Neural-network predictions for real and hypothetical materials (not calculations):

compound & symmetry & method & estimated VBM–CBM gap [eV] \\
\hline
Hf$_3$Co$_2$Ru & R3m, #160 & ML-r²SCAN & 0.00 \\